Learned estimates of DFT results:

crystal, method, remark, work of interfacial separation per unit area [J m-2]
ZnF2(110) (rutile type) covered by K(110), ML-r²SCAN+rVV10, this method failed a lab check, 0.97